These calculated values have been blurred a little, so none is exact

m-ZrO$_2$, substitutional La impurity at the Zr site neighboring a substitutional Ga impurity at the Zr site by approximate hybrid DFT (HSE06) (remark: the host may rearrange around Ga_Zr–La_Zr(0)) -> complex binding energy for neutral defects (isolated defects minus complex) 2.11 eV
monoclinic HfO$_2$ [P2$_1$/c], Hf vacancy neighboring a substitutional F impurity at the O site by approximate hybrid DFT (HSE06) (remark: the host may rearrange around F_O–v_Hf(+2); a lower state of F_O–v_Hf(+2) may be missing; the host may rearrange around F_O–v_Hf(+1)) -> (2+/1+) double donor level above the valence band 0.7 eV
4H-SiC [P6$_3$mc], substitutional P impurity at the C site neighboring a substitutional Cl impurity at the C site by approximate hybrid DFT (HSE06) -> (0/1-) acceptor level below the conduction band 0.08 eV
Si, Fe interstitial defect neighboring a substitutional B impurity by approximate hybrid DFT (HSE06) -> (1+/0) donor level above the valence band 0.27 eV
Sc2O3 [Ia-3], Ga migration by the interstitial mechanism, bixbyite, charge +1 by approximate DFT (r2SCAN) -> migration barrier for 3D diffusion 1.24 eV
2H-WS$_2$ [P6$_3$/mmc], H interstitial defect neighboring a W vacancy by approximate hybrid DFT (HSE06) -> complex binding energy for $\mathrm{V_{W}}$′′ + $\mathrm{H_{i}}^{×}$ → ($\mathrm{V_{W}}$–$\mathrm{H_{i}}$)′′ (isolated defects minus complex) 1.74 eV
SnO2 [P42/mnm], P migration by the interstitial mechanism, rutile, charge +3 by approximate DFT (r2SCAN) (remark: At the lowest form or the saddle a carrier is only weakly bound, and spreads over much of the supercell) -> E$_{mig}$ along [0 0 1] 1.38 eV
rutile GeO$_2$ [P4$_2$/mnm], substitutional Si impurity at the Ge site neighboring a substitutional Si impurity at the Ge site by approximate hybrid DFT (HSE06) -> complex binding energy for $\mathrm{Si_{Ge}}^{×}$ + $\mathrm{Si_{Ge}}^{×}$ → ($\mathrm{Si_{Ge}}$–$\mathrm{Si_{Ge}}$)$^{×}$ (isolated defects minus complex) -0.1 eV
cubic Y$_2$O$_3$ [Ia$\bar{3}$], substitutional N impurity at the O site neighboring a substitutional Ca impurity at the Y site by approximate hybrid DFT (HSE06) -> (1-/2-) double acceptor level above the valence band 2.99 eV
tetragonal SrTiO$_3$, $\mathrm{S_{i}}$ migration, doubly positive by approximate DFT (r2SCAN) -> migration barrier for 3D diffusion 1.83 eV
α-quartz SiO$_2$ [P3$_2$21], O vacancy neighboring a substitutional C impurity at the O site by approximate hybrid DFT (HSE06) (remark: C_O–v_O(0) has rearranged away from the named sites) -> complex binding energy for $\mathrm{C_{O}}^{×}$ + $\mathrm{V_{O}}^{×}$ → ($\mathrm{C_{O}}$–$\mathrm{V_{O}}$)$^{×}$ (isolated defects minus complex) 0.74 eV
CuAu-I ordered InGaAs2 [P-4m2], Si on In's site next to a vacancy of Ga, an ordered alloy by approximate hybrid DFT (HSE06) (remark: Si_In–v_Ga can rearrange into a lower defect; v_Ga can rearrange into a lower defect) -> complex binding energy for E$_F$ = E$_v$ + E$_g$/2 (isolated defects minus complex) 0.94 eV
ZnO, Zn vacancy neighboring a substitutional In impurity at the Zn site by approximate hybrid DFT (HSE06) -> complex binding energy for $\mathrm{In_{Zn}}^{•}$ + $\mathrm{V_{Zn}}$′′ → ($\mathrm{In_{Zn}}$–$\mathrm{V_{Zn}}$)′ (isolated defects minus complex) 1.43 eV
zincblende SiGe [F$\bar{4}$3m], F interstitial defect neighboring a substitutional As impurity at the Si site, ordered alloy by approximate hybrid DFT (HSE06) (remark: F_i can rearrange into a lower defect) -> complex binding energy for E$_F$ = E$_v$ + E$_g$/2 (isolated defects minus complex) 0.46 eV
β-Ga$_2$O$_3$ [C2/m], native O interstitial neighboring a substitutional Sn impurity at the Ga site by approximate hybrid DFT (HSE06) -> complex binding energy for $\mathrm{Sn_{Ga}}^{•}$ + $\mathrm{O_{i}}$′′ → ($\mathrm{Sn_{Ga}}$–$\mathrm{O_{i}}$)′ (isolated defects minus complex) 0.7 eV
hexagonal La$_2$O$_3$, substitutional N impurity at the O site neighboring a substitutional Hf impurity at the La site by approximate hybrid DFT (HSE06) (remark: Hf_La–N_O(+5) may not be converged) -> (5+/3+) transition level above the valence band 1.7 eV
Ge, substitutional Sb impurity neighboring a substitutional B impurity by approximate hybrid DFT (HSE06) -> complex binding energy for p-type limit, E$_F$ = E$_v$ (isolated defects minus complex) 0.62 eV
AlN, $\mathrm{C_{i}}$ migration, doubly positive by approximate DFT (r2SCAN) -> migration barrier in the (0 0 1) plane 1.64 eV
hafnon (HfSiO$_4$), O vacancy neighboring a Hf vacancy by approximate hybrid DFT (HSE06) (remark: v_Hf(-4) may not be converged) -> complex binding energy for $\mathrm{V_{Hf}}$′′′′ + $\mathrm{V_{O}}^{•}$ → ($\mathrm{V_{Hf}}$–$\mathrm{V_{O}}$)′′′ (isolated defects minus complex) 2.52 eV
tetragonal SnO, substitutional F impurity at the O site neighboring a substitutional F impurity at the O site by approximate hybrid DFT (HSE06) -> complex binding energy for $\mathrm{F_{O}}^{•}$ + $\mathrm{F_{O}}^{•}$ → ($\mathrm{F_{O}}$–$\mathrm{F_{O}}$)$^{••}$ (isolated defects minus complex) -0.68 eV
GaP, $\mathrm{As_{i}}$ migration, singly negative by approximate DFT (r2SCAN) -> migration barrier for 3D diffusion 0.97 eV
h-BN, substitutional Si impurity at the B site neighboring a N antisite on the B site by approximate hybrid DFT (HSE06) -> (2+/1+) double donor level above the valence band 1.28 eV
ZnTe, $\mathrm{Cu_{i}}$ migration, singly positive by approximate DFT (r2SCAN) -> migration barrier for 3D diffusion 0.13 eV
ZnSe, $\mathrm{V_{Se}}$-mediated $\mathrm{S_{Se}}$ diffusion, net charge 0 by approximate DFT (r2SCAN) -> migration barrier for 3D diffusion 1.99 eV
InGaZnO4 [P2/m], N on O's site next to Sn on In's site, an ordered alloy by approximate hybrid DFT (HSE06) (remark: N_O–Sn_In(+5) may not be converged; N_O(+5) may not be converged) -> complex binding energy for p-type limit, E$_F$ = E$_v$ (isolated defects minus complex) -1.66 eV
garnet Y$_3$Al$_5$O$_{12}$, $\mathrm{Ge_{i}}$ migration, net charge +4 by approximate DFT (r2SCAN) (remark: r2SCAN's barrier changed by -0.59 eV from the smaller supercell to the larger, so it may not be converged in the cell's size; In r2SCAN a form with the displaced host atom further from the guest, or the host further rearranged, lies up to 0.6 eV below the lowest compact form) -> migration barrier for 3D diffusion 1.54 eV
YOF [R-3m], Ru migration by the interstitial mechanism, rhombohedral, charge +1, unpaired electrons: 1 by approximate hybrid DFT (HSE06) (remark: The lowest form's or the saddle's largest moves, in the smaller cell and then in HSE06, add up to over 0.8 Å, so HSE06's value is less sure) -> migration barrier in the (0 0 1) plane 2.98 eV
HfZrO$_4$ [Pc], H interstitial defect neighboring a H interstitial defect, ordered alloy by approximate hybrid DFT (HSE06) -> complex binding energy for neutral defects (isolated defects minus complex) 3.19 eV
Al [Fm-3m], Au migration by the vacancy mechanism, fcc, on Al's site, paired with a vacancy of Al by approximate DFT (r2SCAN) -> migration barrier for 3D diffusion 1.03 eV
θ-Al$_2$O$_3$, Al vacancy neighboring a substitutional Si impurity at the Al site by approximate hybrid DFT (HSE06) (remark: the host may rearrange around Si_Al–v_Al(-1)) -> complex binding energy for $\mathrm{Si_{Al}}^{•}$ + $\mathrm{V_{Al}}$′′ → ($\mathrm{Si_{Al}}$–$\mathrm{V_{Al}}$)′ (isolated defects minus complex) 1.02 eV
CaF$_2$ [Fm$\bar{3}$m], substitutional Y impurity at the Ca site neighboring a substitutional Na impurity at the Ca site by approximate hybrid DFT (HSE06) -> (1+/0) donor level above the valence band 0.8 eV
C [Fd$\bar{3}$m], single vacancy neighboring a substitutional Sn impurity by approximate hybrid DFT (HSE06) -> (1+/0) donor level above the valence band 1.22 eV